Estimates for ideal, clean interfaces

According to estimated r2SCAN+rVV10, a PtSn(10-10)/PtCoO2(01-12) stack has a work of separation W_sep of 1.52 J/m^2.
According to estimated r2SCAN+rVV10, P-31c Ti3O(0001) on P3121 Te(10-10) (remark: this method failed a lab check: work of separation) has a work of separation W_sep of 3.15 J/m^2.
According to estimated r2SCAN+rVV10, a TmMg(110)/Sb(0001) stack has a work of separation W_sep of 1.53 J/m^2.
According to estimated r2SCAN+rVV10, Pnnm NiSb2(010) on Cmcm YGe3(001) has a work of separation W_sep of 1.3 J/m^2.
At the estimated r2SCAN+rVV10 level, a Mg(0001)/HfN(100) stack shows a work of separation W_sep of 1.34 J/m^2.
According to estimated r2SCAN+rVV10, a V3Sb(110)/Y2BiO2(101) stack has a work of separation W_sep of 2.86 J/m^2.
At the estimated r2SCAN+rVV10 level, a Ti4O5(001)/ZrRu(100) stack shows a work of separation W_sep of 3.51 J/m^2.
At the estimated r2SCAN+rVV10 level, a Zr2Ni(110)/BaNbO3(111) stack shows a work of separation W_sep of 2.93 J/m^2.